Neural-network predictions for materials that may not exist:

1. BaMg3Rh [Pm-3m, #221], neutral Rh vacancy, Rh-rich chemical potentials: ML-r2SCAN formation enthalpy 1.88 eV
2. Ca2AsO3N [Pnma, #62], neutral N vacancy, N-rich chemical potentials: ML-r2SCAN formation enthalpy 1.94 eV
3. Cd4OS3 [P-43m, #215], neutral S vacancy, S-rich chemical potentials: ML-r2SCAN formation enthalpy 2.43 eV
4. Ca6ErGa9AgAu7 [C2, #5], neutral Ag vacancy, Ag-rich chemical potentials: ML-r2SCAN formation enthalpy 0.94 eV
5. Mo6VAl3O2 [R32, #155], neutral O vacancy, O-rich chemical potentials: ML-r2SCAN formation enthalpy 4.05 eV
6. SnO (tin(II) oxide) [C2/m, #12], neutral O vacancy, O-rich chemical potentials: ML-r2SCAN+U formation enthalpy 4.17 eV
7. Sb2Se3 (diantimony triselenide) [C2/m, #12], neutral Sb vacancy, Sb-rich chemical potentials: ML-r2SCAN+rVV10 formation enthalpy 1.70 eV
8. K13Ag2P5 [P63/mmc, #194], neutral K vacancy, K-rich chemical potentials: ML-r2SCAN formation enthalpy 0.93 eV
9. Ca2MnGaO5 [Ima2, #46], neutral O vacancy, O-rich chemical potentials: ML-r2SCAN+U formation enthalpy 3.57 eV
10. YGa3O6 [P63/mmc, #194], neutral O vacancy, O-rich chemical potentials: ML-r2SCAN formation enthalpy 4.78 eV
11. CaBeBCN [Fmmm], neutral N vacancy, N-rich: ML-r2SCAN formation enthalpy 4.90 eV
12. NiAs-type titanium monosulphide, neutral S vacancy, S-rich chemical potentials: ML-r2SCAN formation enthalpy 4.38 eV
13. CaY7Ag2GeSi6As3 [R3m], neutral Y vacancy, Y-rich: ML-r2SCAN formation enthalpy 4.71 eV
14. NaBa3TlAs2Te2 [P21/c], neutral Te vacancy, Te-rich: ML-r2SCAN+rVV10 formation enthalpy 3.68 eV
15. GdMnSi [P4/nmm, #129], neutral Gd vacancy, Gd-rich chemical potentials: ML-r2SCAN formation enthalpy 3.46 eV
16. Hf6InN [R-3], neutral N vacancy, N-rich: ML-r2SCAN formation enthalpy 4.14 eV
17. C10Cs14Cl4CoN4 [C2/c, #15], neutral Cs vacancy, Cs-rich chemical potentials: ML-r2SCAN+rVV10 formation enthalpy 1.57 eV
18. YAg2Ge2 [I4/mmm], neutral Ag vacancy, Ag-rich: ML-r2SCAN formation enthalpy 0.52 eV
19. AgAl3P2Se2 [P-4m2, #115], neutral Al vacancy, Al-rich chemical potentials: ML-r2SCAN formation enthalpy 4.47 eV
20. Y5Si2Bi [I4/mcm, #140], neutral Bi vacancy, Bi-rich chemical potentials: ML-r2SCAN formation enthalpy 3.92 eV
21. Ti9N10 [P4/mcc, #124], neutral N vacancy, N-rich chemical potentials: ML-r2SCAN formation enthalpy 2.18 eV
22. TmBiO3 [C2/c], neutral Bi vacancy, Bi-rich: ML-r2SCAN formation enthalpy 5.96 eV
23. BaIrO3 (barium iridium trioxide) [C2/c, #15], neutral O vacancy, O-rich chemical potentials: ML-r2SCAN formation enthalpy 2.67 eV
24. MgCr3O9 [Cc], neutral O vacancy, O-rich: ML-r2SCAN+U formation enthalpy 1.78 eV